Estimated by a model fitted to DFT

monoclinic zirconium oxide, complex of a zirconium monovacancy and a lanthanum dopant on a zirconium site by ML-hybrid DFT (HSE06) → binding energy Eb (positive if bound) for EF at the CBM -0.16 eV
alpha-quartz silicon dioxide, complex of an iron dopant on a silicon site and an aluminum dopant on a silicon site by ML-estimated hybrid DFT (HSE06) → binding energy Eb (positive if bound) for Al_Si^{0} + Fe_Si^{+1} -> (Al_Si-Fe_Si)^{+1} 0.57 eV
sapphire (aluminium oxide), complex of a nitrogen dopant on an oxygen site and a barium dopant on an aluminum site by ML-estimated hybrid DFT (HSE06) → binding energy Eb (positive if bound) for Ba_Al^{+1} + N_O^{+1} -> (Ba_Al-N_O)^{+2} 3.41 eV
HfZrO4 (hafnium zirconate) (Pc), complex of a tantalum dopant on a hafnium site and a potassium dopant on a hafnium site, alloy in an ordered configuration by ML-estimated hybrid DFT (HSE06) → binding energy Eb (positive if bound) for neutral pair from neutral constituents 4.01 eV
wurtzite GaN (P63mc), Sr on Ga's site next to Y on Ga's site by ML-predicted hybrid DFT (HSE06) → binding energy Eb (positive if bound) for EF at the CBM -0.06 eV
monoclinic hafnium dioxide, complex of a carbon interstitial defect and a barium dopant on a hafnium site by estimated hybrid DFT (HSE06) → binding energy Eb (positive if bound) for Ba_Hf^{-2} + C_i^{-1} -> (Ba_Hf-C_i)^{-3} 0.29 eV
C (carbon) (Fd-3m), complex of a substitutional gallium atom and a substitutional boron atom by estimated hybrid DFT (HSE06) → binding energy Eb (positive if bound) for B_C^{-1} + Ga_C^{0} -> (B_C-Ga_C)^{-1} 0.31 eV
4H-SiC (P63mc), Al on Si's site next to interstitial Co by estimated hybrid DFT (HSE06) → binding energy Eb (positive if bound) for Al_Si^{-1} + Co_i^{0} -> (Al_Si-Co_i)^{-1} 0.3 eV
wurtzite AlN (P63mc), vacancy of Al next to interstitial Ni by surrogate hybrid DFT (HSE06) → binding energy Eb (positive if bound) for V_Al^{-2} + Ni_i^{0} -> (V_Al-Ni_i)^{-2} 3.31 eV
alpha-stannous oxide, complex of a nitrogen interstitial defect and a fluorine dopant on an oxygen site by ML-estimated hybrid DFT (HSE06) → binding energy Eb (positive if bound) for EF at the CBM 0.57 eV
cubic boron nitride, complex of a manganese dopant on a boron site and a lutetium dopant on a boron site by ML-predicted hybrid DFT (HSE06) → binding energy Eb (positive if bound) for neutral pair from neutral constituents 0.53 eV
zinc-blende InP (F-43m), Al on In's site next to Ti on In's site by ML-estimated hybrid DFT (HSE06) → binding energy Eb (positive if bound) for Al_In^{0} + Ti_In^{+1} -> (Al_In-Ti_In)^{+1} -0.05 eV